{"formula": "AlC4NSi4", "sg": "Cmc21", "xc": "ML-DFT (r2SCAN)", "remark": "without LO-TO splitting", "top optical phonon [cm-1]": 941}
{"formula": "Y-Ni-Zn compound YNi4Zn", "sg": "F-43m", "xc": "ML-DFT (r2SCAN)", "remark": "without LO-TO splitting", "top optical phonon [cm-1]": 321}
{"formula": "Li2RhF5 (lithium rhodium fluoride)", "sg": "Cmcm", "xc": "ML-DFT (r2SCAN)", "remark": "without LO-TO splitting", "top optical phonon [cm-1]": 620}
{"formula": "KLi3Al4As8O28", "sg": "C2", "xc": "ML-DFT (r2SCAN)", "remark": "without LO-TO splitting", "top optical phonon [cm-1]": 1003}
{"formula": "La15ScSi24O72", "sg": "P1", "xc": "ML-r2SCANh", "remark": "without LO-TO splitting", "top optical phonon [cm-1]": 1139}
{"formula": "As2Ba2F15NPa", "sg": "P63/mmc", "xc": "ML-DFT (r2SCAN)", "remark": "without LO-TO splitting", "top optical phonon [cm-1]": 826}
{"formula": "AgP2ScSe6", "sg": "P-31c", "xc": "ML-r2SCAN+rVV10", "remark": "without LO-TO splitting", "top optical phonon [cm-1]": 470}
{"formula": "Na2Zr(BO3)2", "sg": "R-3m", "xc": "ML-DFT (r2SCAN)", "remark": "without LO-TO splitting", "top optical phonon [cm-1]": 1283}
{"formula": "LaFeGe3 (lanthanum iron germanide)", "sg": "I4mm", "xc": "ML-DFT (r2SCAN)", "remark": "without LO-TO splitting", "top optical phonon [cm-1]": 274}
{"formula": "Bi2Si3Ti6", "sg": "C2/m", "xc": "ML-DFT (r2SCAN)", "remark": "without LO-TO splitting", "top optical phonon [cm-1]": 432}
{"formula": "MgRh2Se4 (magnesium rhodium selenide)", "sg": "C2/m", "xc": "ML-DFT (r2SCAN)", "remark": "without LO-TO splitting", "top optical phonon [cm-1]": 272}
{"formula": "Gd2CaZrO6 (gadolinium calcium zirconium oxide)", "sg": "P21/c", "xc": "ML-hybrid DFT (HSE06)", "remark": "without LO-TO splitting", "top optical phonon [cm-1]": 683}